Estimated by a model fitted to DFT

1. cubic scandium oxide, nearest-neighbor Ti_Sc–Be_i pair: estimated HSE06 hybrid DFT binding energy (energy released on pairing) for neutral defects 0.63 eV
2. zincblende zinc selenide, Zn-vacancy-assisted migration of Zn-site W, doubly positive: surrogate r2SCAN meta-GGA migration barrier 1.95 eV
3. alpha-germanium, nearest-neighbor Mg_Ge–Va_Ge pair: ML-predicted HSE06 hybrid DFT binding energy (energy released on pairing) for Mg_Ge[−2] + Va_Ge[−1] -> (Mg_Ge-Va_Ge)[−3] 0.97 eV
4. ferroelectric orthorhombic hafnium oxide, nearest-neighbor B_Hf–Na_i pair: estimated HSE06 hybrid DFT (remark: shallow levels aren't counted) charge-state transition level (0/+1) referenced to the VBM 0.91 eV
5. magnesium oxide (MgO) [#225], nearest-neighbor B_Mg–Cu_i pair: estimated HSE06 hybrid DFT (remark: shallow levels aren't counted) charge-state transition level (−2/−1) referenced to the VBM 6.32 eV
6. diamond cubic silicon [#227], nearest-neighbor S_Si–Cr_i pair: surrogate HSE06 hybrid DFT (remark: shallow levels aren't counted) charge-state transition level (+1/+2) referenced to the VBM 0.1 eV
7. ordered Hf0.5Zr0.5O2 [#7], nearest-neighbor Ba_Hf–Cd_Zr pair, an ordered alloy: ML-estimated HSE06 hybrid DFT binding energy (energy released on pairing) for neutral defects 1.17 eV
8. wurtzite gallium nitride [#186], nearest-neighbor Mg_Ga–Sr_Ga pair: estimated HSE06 hybrid DFT binding energy (energy released on pairing) for Mg_Ga[−1] + Sr_Ga[−1] -> (Mg_Ga-Sr_Ga)[−2] -0.45 eV
9. alpha-alumina, nearest-neighbor Cl_O–Re_Al pair: surrogate HSE06 hybrid DFT (remark: shallow levels aren't counted) charge-state transition level (+2/+3) under the CBM 5.68 eV
10. anatase TiO2 [I41/amd], vacancy of O next to interstitial C: ML-predicted HSE06 hybrid DFT (remark: shallow levels aren't counted) charge-state transition level (+4/+6) referenced to the VBM 2.52 eV
11. h-BN [P63/mmc], La on B's site next to interstitial O: ML-predicted HSE06 hybrid DFT binding energy (energy released on pairing) for La_B[0] + O_i[0] -> (La_B-O_i)[0] 2.02 eV
12. β-gallium oxide [#12], nearest-neighbor Mo_Ga–Mo_Ga pair: estimated HSE06 hybrid DFT binding energy (energy released on pairing) for Mo_Ga[+1] + Mo_Ga[+2] -> (Mo_Ga-Mo_Ga)[+3] -0.65 eV
13. w-aluminum nitride, nearest-neighbor Ca_Al–Sn_Al pair: ML-estimated HSE06 hybrid DFT binding energy (energy released on pairing) for Fermi level in the middle of the gap 0.53 eV
14. low quartz (silica), nearest-neighbor B_Si–Va_Si pair: ML-estimated HSE06 hybrid DFT binding energy (energy released on pairing) for B_Si[+1] + Va_Si[0] -> (B_Si-Va_Si)[+1] 2.02 eV
15. rutile tin dioxide, migration of the Br interstitial, singly positive: ML-HSE06 hybrid DFT migration barrier 0.53 eV
16. A-type lanthanum oxide, nearest-neighbor Al_La–Mn_i pair: surrogate HSE06 hybrid DFT binding energy (energy released on pairing) for Al_La[0] + Mn_i[−1] -> (Al_La-Mn_i)[−1] 0.79 eV